CsRb6Y2AsF18 (space group R3m, no. 160) by ML-r²SCAN => cohesive energy per atom 4.35 eV per atom
Sr3Cr2O7 (space group I4/mmm, no. 139) by ML-r²SCAN => C11 272 GPa